Q: What does ML-r²SCAN give for Hg2SiSe4 (space group I-4)?
A: The electronic part of the relative permittivity at the r²SCAN level is 8.4.

Q: What does ML-r2SCAN+U and HSE06 give for Ca2Mg4Mn3ZnO13 (space group P-1)?
A: The electronic part of the relative permittivity (εel) is 4.50.

Task: estimate the ML-HSE06 result for C8H16O5Sn (space group C2/c).
Answer: electronic part of the relative permittivity (εel) 2.50

Task: estimate the ML-HSE06 result for C15H17NO (space group P21).
Answer: electronic part of the relative permittivity (εel) 2.74

Q: What does ML-r²SCAN give for CaCTeO5 (space group Pbca)?
A: The electronic part of the relative permittivity at the r²SCAN level is 3.34.

Q: What does ML-r²SCAN give for C13H20BrNO2 (space group P-1)?
A: The electronic part of the relative permittivity at the r²SCAN level is 2.65.

Q: What does ML-HSE06 give for TiVO4(OH) (space group P21/c)?
A: The electronic part of the relative permittivity (εel) is 4.22.

Q: What does ML-r²SCAN give for Mn4TcSnS12O2 (space group P1)?
A: The electronic part of the relative permittivity (εel) is 10.3.

Q: What does ML-r²SCAN give for SnW2O8 (space group Pmn21)?
A: The electronic part of the relative permittivity (εel) is 4.16.

Task: estimate the ML-r2SCANh result for NaTaO3 (space group R-3c).
Answer: electronic part of the relative permittivity (εel) 4.43

Task: estimate the ML-HSE06 result for Ag4Cu3F10 (space group Immm).
Answer: electronic part of the relative permittivity (εel) 2.83

Q: What does ML-r2SCAN and r2SCAN+rVV10 give for Mg2SSe (space group R3m)?
A: The electronic part of the relative permittivity (εel) is 4.02.

Q: What does ML-r²SCAN give for K4Sn4Se3S3 (space group P-3)?
A: The electronic part of the relative permittivity (εel) is 5.74.

Task: estimate the ML-r2SCAN and r2SCAN+rVV10 result for Sn2SiSe4 (space group P21/c).
Answer: electronic part of the relative permittivity (εel) 8.8

Q: What does ML-r2SCAN and HSE06 give for InSr2O4 (space group I41/a)?
A: The electronic part of the relative permittivity (εel) is 3.59.

Q: What does ML-r²SCAN give for Bi4MgO9 (space group P2/c)?
A: The electronic part of the relative permittivity at the r²SCAN level is 5.66.

Q: What does ML-r2SCAN+U and HSE06 give for BaClCrF7 (space group P2/c)?
A: The electronic part of the relative permittivity (εel) is 2.79.

Q: What does ML-HSE06, on the structure from r2SCAN give for NbMoO4 (space group C2/c)?
A: The HSE06 electronic dielectric constant is 6.57.

Q: What does ML-HSE06 give for Ag2Zn(CO3)2 (space group R3)?
A: The electronic part of the relative permittivity (εel) is 3.23.

Q: What does ML-r2SCAN and r2SCAN+rVV10 give for W2MoS6 (space group P-6m2)?
A: The electronic part of the relative permittivity (εel) is 10.5.

Q: What does ML-r²SCAN give for La2InScS6 (space group P1)?
A: The electronic part of the relative permittivity (εel) is 7.07.

Q: What does ML-r²SCAN give for SrZr15O31 (space group P1)?
A: The electronic part of the relative permittivity (εel) is 4.68.

Q: What does ML-HSE06 give for TlGdTi2O6 (space group Pmmn)?
A: The electronic part of the relative permittivity (εel) is 4.69.

Task: estimate the ML-HSE06 result for Ba2Hf11O24 (space group P1).
Answer: electronic part of the relative permittivity (εel) 4.01

Task: estimate the ML-HSE06 result for Na2BiSbS4 (space group P-1).
Answer: electronic part of the relative permittivity (εel) 7.19

Task: estimate the ML-HSE06 result for Sm2Mg4SbAsO12 (space group P4/mmm).
Answer: electronic part of the relative permittivity (εel) 3.56

Task: estimate the ML-r2SCAN+U and HSE06 result for Zn2Fe2O5 (space group Ima2).
Answer: electronic part of the relative permittivity (εel) 4.65

Q: What does ML-HSE06 give for Cs3TbF6 (space group Fm-3m)?
A: The electronic part of the relative permittivity (εel) is 2.05.

Q: What does ML-r²SCAN give for Hg2CdTe2S (space group Cc)?
A: The electronic part of the relative permittivity at the r²SCAN level is 11.1.

Q: What does ML-r²SCAN give for Sc4Ga3BO12 (space group Cc)?
A: The electronic part of the relative permittivity (εel) is 4.02.

Task: estimate the ML-r²SCAN result for Li3Ca2C2N5 (space group Pna21).
Answer: electronic part of the relative permittivity at the r²SCAN level 3.69

Q: What does ML-r²SCAN give for C20H24CdCl2N8 (space group P-1)?
A: The electronic part of the relative permittivity at the r²SCAN level is 2.86.